Estimates, from a fitted model

As a reference point, LaCo$_{1.8}$Cd$_{0.2}$B$_2$ has an ML-estimated Debye temperature Θ_D of 407 kelvins.
Slide 4: Na2ZrTeO5 at a glance
ML-estimated band gap: 4.41 eV
The ML-estimated band gap of Rb$_2$H$_{5.52}$SnBr$_{0.48}$ has a value of 5.17 eV.
Rb$_5$Fe$_{3.8}$Co$_{15.2}$O$_{31}$ is associated with an ML-estimated energy gap of 1.4 electronvolts.